Estimated by a model fitted to DFT

| Compound | Space group | Case | Method | Remark | Result |
|---|---|---|---|---|---|
| HfO2 | #29 | Cu_Hf-Fe_Hf associate | estimated HSE06 hybrid DFT | shallow levels aren't counted | transition level above valence band (-4/-5) 3.85 eV |
| HfSiO4 | #141 | Na_Hf-Zn_Hf associate | ML-HSE06 hybrid DFT | shallow levels aren't counted | transition level above valence band (-1/-2) 1.32 eV |